# Machine-learning estimates for possibly hypothetical materials

Ba2CuAu6Si in C2/m by ML-r²SCAN -> mean interband ε2 from 800 to 2500 nm 31
KBOS in Cc by ML-r²SCAN shifted to the HSE06 gap -> birefringence at long wavelengths 0.25
Te2O3 in P-1, H interstitial defect, at the allowed chemical potentials that minimize its formation energy by ML-r²SCAN+rVV10 with HSE06 band edges (remark: further charges may be stable) -> formation energy with Fermi level at valence band top (charge 0) 1.4 eV
Ba8LaCeSb2 in Cmmm by ML-r²SCAN -> resistivity times mean free path along best axis 59 ×10⁻¹⁶ Ω m²